formula & space group & case & theory & result \\
\hline
HfZrPd$_4$Al$_2$ & P4/mmm, No. 123 & - & ML-r2SCAN & resistivity–mean free path product (ρλ) 11 ×10⁻¹⁶ Ω m² \\
In3SeF7 & P3m1 & at 300 K & ML-r2SCAN+rVV10 & lattice thermal conductivity along the c axis 1.0 W/m·K \\
BaLu$_2$S$_4$ & Cmcm, No. 63 & - & ML-r2SCAN+rVV10 and r2SCAN & summed IR intensity ΣI_IR 3237 km/mol \\
Li2TlLaBr6 & R3 & - & ML-r2SCAN+rVV10 shifted to the HSE06 gap & V$_d$ 28 \\
ZnH6C5O4 & P2/c & - & ML-r2SCAN+rVV10 & mean atomic volume 9.6 Å³ per atom \\
LaScAu4 & P4/mmm & - & ML-r2SCAN & atomization energy per atom with SOC 4.5 eV/atom \\
Y$_4$ScZr$_3$ & Imm2, No. 44 & - & ML-r2SCAN & smallest intraband plasma frequency 1.7 eV \\
NaCl-type DySb & - & - & ML-r2SCAN & F$_{vib}$ including zero-point energy at 100 K 13 meV/atom \\